Surrogate-model predictions

crystal & space group & case & method & remark & transition level above valence band (0/-1) [eV] \\
\hline
cubic Sc2O3 & Ia-3 & Ti on Sc's site next to interstitial F & surrogate DFT-HSE06 & shallow levels aren't counted & 4.28 \\